Machine-learning estimates, not calculations

We ran surrogate r²SCAN+rVV10 on the berlinite-type GaPO$_4$(01−12)/AgMg(110) interface (remark: this method failed a lab check: a work of adhesion's change between two substrates) and found that its work of separation is 1.3 J/m².

We ran surrogate r²SCAN+rVV10 on Pm-3m ThTe(110) on C2/m CuAl(11-2) and found that its work of separation is 1.8 J/m².

We ran surrogate r²SCAN+rVV10 on tetragonal Ta$_2$Se(001) with a rhombohedral Ti$_2$O$_3$(01-12) overlayer and found that its work of separation is 0.6 J/m².

When Fd-3m CoAl2O4(111) on P42/mnm SnO2(101) is calculated with surrogate r²SCAN+rVV10, the work of separation is 2.1 J/m².